ML estimates for known or invented materials.

ML-r²SCAN+U run on Fe1 Mo2 O8 (P1) finished: VB1–VB2 splitting in the spin channel of the VBM = 0.112 eV
ML-DFT (r2SCAN) run on Rh2LaSn (P63/mmc) finished: cohesive energy of the solid = 5.29 eV atom⁻¹